We used a machine-learned model to estimate what the named method would give for every value below; these are not calculations or measurements. Some random noise has been added.

Note that the surrogate HSE06 defect-pair binding energy (all species neutral, positive for attraction) for the nearest-neighbour pair of Ge on the Al sublattice and interstitial Fe in θ-Al2O3 is 0.2 eV.
The pair stabilization energy (energy saved by combining two neutral defects into a neutral complex) for Br on the Si sublattice paired with Ag on the Ge sublattice at nearest-neighbour distance in SiGe, according to surrogate HSE06, is about 2.2 eV.
[surrogate r2SCAN] The work of separation (relaxed, with the impurity staying on whichever surface gives the lower energy) for Mg(0001) in contact with FeB-type TiB(101) across an interface containing 5.2e14 atoms/cm² of Cr (remark: not checked against measurements) is 2.4 J/m2.
Surrogate HSE06 total association energy (energy released when the vacancy and all dopants come together, all species neutral) for a vacant site bordered by one Bi and two B in substitutional positions in germanium: about 2.34 eV.
Q: What is the surrogate HSE06 defect-pair binding energy (all species neutral, positive for attraction) for Pt substituting for Si adjacent to an extra O atom between lattice sites in Si (Fd-3m)? A: 0.2 eV.
We consider an extra Cr atom between lattice sites bound to a vacancy with one N on neighbouring lattice sites in Si (Fd-3m), for which the surrogate HSE06 interstitial trapping energy (energy before capture minus energy after, neutral charge states throughout) is 2.88 eV.
For an interface holding S at a coverage of 1 ML between Au(111) and C49-type TiSi2(001) (remark: not checked against measurements), the surrogate r2SCAN relaxed work of adhesion is about 0.3 J/m².
What does surrogate HSE06 give for the binding energy (drop in energy from two distant neutral defects to one neutral pair) of a pair of adjacent defects in monolayer MoTe2 comprising Se occupying one Mo site and a single Au adatom? 1.18 eV.
As for the nearest-neighbour pair of a single Ba atom replacing Si and an interstitial Pt atom in Si (remark: all defects neutral), the pairwise binding energy with surrogate HSE06 comes out at about 2.6 eV.
Surrogate r2SCAN | the NiAl(110)/WSi2(001) (molybdenum disilicide structure) junction incorporating 2.4 atoms of N per square nanometre (remark: not checked against measurements) | relaxed film-substrate work of separation | 2.1 J/m²
In the case of the Cr(110)/scheelite-type PbWO4(101) interface with 6.5 H atoms per square nanometre (remark: this method failed a lab check: a work of adhesion's change between two substrates), the interfacial work of separation (both surfaces relaxed, impurity retained by the one that binds it more strongly) from surrogate r2SCAN+rVV10 is 0.6 J/m2.
[surrogate HSE06] The binding energy (neutral pair relative to its separate neutral parts, positive if bound) for a single Br atom replacing Ge and N at an interstitial site side by side in germanium is 1.61 eV.
Note on the Cu interstitial at the junction of V3Ir and Si(001) (remark: an idealized interface): segregation energy (final minus initial energy as the dopant leaves the semiconductor interior for the best interface site) with surrogate r2SCAN is about -1.67 eV.
We consider S at an interstitial site at an interface site in the TiCu2Al (relaxed from COD 1541231)/Si(111) stack (remark: an idealized interface), for which the surrogate r2SCAN segregation energy (negative when the best interface site is more stable than a site inside the semiconductor) is -2.1 eV.
For one C atom in place of a host Ca atom and the V_F defect side by side in fluorite CaF2, the pair stabilization energy (energy saved by combining two neutral defects into a neutral complex) expected from surrogate HSE06 is 1.15 eV.
